Values estimated by a neural network for known or invented materials.

| formula | space group | theory | dielectric loss factor ε″ at 633 nm wavelength |
|---|---|---|---|
| InFe11Cr | I-4m2 | ML-DFT-r2SCAN | 23 |